Machine-learning estimates for materials that may not exist

Crystal & Symmetry & Method & Total infrared intensity [km/mol] \\
\hline
Hf2O(PO4)2 & C2/m & ML-DFT-r2SCAN & 13205 \\
Ge2V2O7 & C2/c & ML-r2SCAN+U and HSE06 & 8830 \\
Cs$_3$NaH$_{16}$Cl$_{15}$F$_5$ & P$\bar{3}$m1 & ML-DFT-r2SCAN & 22025 \\
Y$_{14}$GeSeS$_{21}$ & C2 & ML-r2SCAN+rVV10 and r2SCAN & 16528 \\
Na$_2$Si$_3$O$_7$ (disodium trisilicate) & P$\bar{4}$2$_1$m & ML-DFT-r2SCAN & 7489 \\
Sr$_2$EuAsO$_6$ & P2$_1$/c & ML-r2SCAN and HSE06 & 8574 \\
BaAgScS$_3$ & P2$_1$/m & ML-DFT-r2SCAN & 2964 \\
RbCu$_2$Br$_3$ & Cmcm & ML-r2SCAN+rVV10 and r2SCAN & 266 \\
Be$_3$PtO$_4$ & I4/mmm & ML-DFT-r2SCAN & 6866 \\
La$_2$TiO$_5$ & P2$_1$/c & ML-r2SCAN and HSE06 & 7954 \\
Sr$_3$ZnPtO$_6$ & R$\bar{3}$c & ML-DFT-r2SCAN & 6041 \\
CaCu$_2$O$_3$ & Pnma & ML-r2SCAN+rVV10 and r2SCAN & 3411 \\
Mn(TiO)$_2$(AlO$_4$)$_2$ & C2/m & ML-r2SCAN+U and HSE06 & 23381 \\
BaTiSi3O9 & P-6c2 & ML-DFT-r2SCAN & 15150 \\
PdCr$_2$O$_6$ & Pnnm & ML-DFT-r2SCAN & 9133 \\
Cd$_2$OSe & I$\bar{4}$2d & ML-DFT-r2SCAN & 1869 \\